ZrRuPdGa intermetallic [I-4m2] by ML-DFT-r2SCAN → bare plasma frequency ωpl 4.57 eV
gallium arsenide GaAs2 [P21/c] by ML-DFT-r2SCAN → average lattice thermal conductivity κL at room temperature without isotope scattering (Boltzmann transport equation, r2SCAN) 13.1 W m⁻¹ K⁻¹
monolayer GaSe on NbSe2 by ML-r²SCAN+rVV10 with HSE06 band edges (remark: this method failed a lab check) → electron barrier height 2.16 eV
sodium tantalum oxide NaTaO3 [R3c], interstitial sodium diffusion, ion charge: 1, path: the easiest by ML-r²SCAN on a learned potential's paths → barrier height for migration 0.48 eV
cubic BaO(100) deposited on trigonal SiO2(01-11) by ML-r²SCAN+rVV10 (remark: this method failed a lab check) → W_sep 1.87 J/m^2
scandium gold antimonide Sc6AuSb2 [P-62m] by ML-DFT-r2SCAN → B0 80 GPa
Rb2Mo3O9(SeO3) [P63] by ML-DFT-r2SCAN → effective mass of a hole (m*h) 10.8 m_0
C14H9IN4O2 [P21] by ML-DFT-r2SCAN → formation energy per atom 0.03 eV per atom
InxAl1−xP (x = 0.8125)/Zn0.4375Cd0.5Mg0.0625Se heterojunction (substrate: GaAs0.3125Sb0.6875(110)) by ML-HSE06+SOC (remark: this method failed a lab check) → conduction-band offset (Zn0.4375Cd0.5Mg0.0625Se minus In0.8125Al0.1875P) -0.14 eV
InSe(0001) [P-6m2]/tetragonal SnO2(110) heterointerface by ML-r²SCAN+rVV10 with HSE06 band edges → valence-band offset (InSe minus SnO2) 2.94 eV
Cs2Zr(VO4)2 [P-3] by ML-DFT-r2SCAN → conduction-band effective mass 2.30 m_0
C6H15BaO13P3 [P-1] by ML-DFT-HSE06 → predicted band-gap energy 6.00 eV
lanthanum gallium fluoride LaGaF6 [Fm-3m] by ML-DFT-HSE06 → ε∞ 1.93
lead tin sulfide Pb3SnS4 [Pmn21], (010) facet by ML-r²SCAN+rVV10 → valence band maximum below the vacuum level 4.56 eV
Sr3Ga14Sn14Pt15Au15 [C2/m], (201) surface by ML-DFT-r2SCAN → specific surface energy 0.85 J/m^2
MnSb2S4 homobilayer by ML-r²SCAN+rVV10 (remark: this method failed a lab check) → work of separation W_sep 0.329 J/m^2